A fitted model's guesses for real and hypothetical materials:

Formula	Space group	Case	Method	Remark	Result
Ni13Pd2	P-1	(1-13) surface	ML-r2SCAN	-	electron work function 4.8 eV
SrAl2As2O7	R-3c	(01-12) surface	ML-r2SCAN	-	specific surface energy 0.9 J/m²
BaNd2MnO5	No. 12	-	ML-r2SCAN+U	-	K0 122 GPa
Ag3Au2	No. 2	-	ML-r2SCAN	-	G 29 GPa
Ag2ZnGeSe4	No. 82	-	ML-r2SCAN, quasi-harmonic to first order	-	mean linear thermal expansion coefficient at 300 K from r2SCAN 7 ppm/K
amorphous 79SiO2–12TiO2–9ZrO2 (mol%)	-	-	ML-r2SCAN+rVV10	a learned potential made the glass	E_form -3.1 eV per atom
Sr2CuRhO6 (130) surface	No. 83	-	ML-r2SCAN	-	electron work function 5.6 eV
amorphous Sn9Ta85Se6	-	-	ML-r2SCAN+rVV10	a learned potential made the glass	E-modulus 133 GPa
BaZnSe2 (210) surface	No. 62	-	ML-r2SCAN	-	valence band maximum below the vacuum level 5.0 eV
nickel monoaluminide (NiAl)	No. 221	(110) surface	ML-r2SCAN	-	electron work function 4.9 eV
InLa2N	No. 36	neutral vacant N site, N-rich	ML-r2SCAN	-	formation energy 3.5 eV
tellurium dioxide (110) (P4_12_12)/CuBSe2(101) (I-42d) interface, coincidence cell 2	-	-	ML-r2SCAN+rVV10	this method failed a lab check	work per unit area to separate the interface into two free surfaces 0.8 J/m²
SrBi2O4	No. 12	vacancy-mediated Sr self-diffusion, ion charge: 2, path: the easiest	ML-HSE06 on a learned potential's paths	-	diffusion energy barrier 0.8 eV
La3In2Ga2	C2/m	-	ML-r2SCAN	-	predicted electronic band gap 0.0 eV
Ti2NbPt3	Pmma	neutral Nb vacancy, Nb-rich	ML-r2SCAN	-	formation energy 2.2 eV
Ga3Y on amorphous HfSiO4	-	-	ML-r2SCAN	a learned potential made the glass	unrelaxed work of separation 1.3 J/m²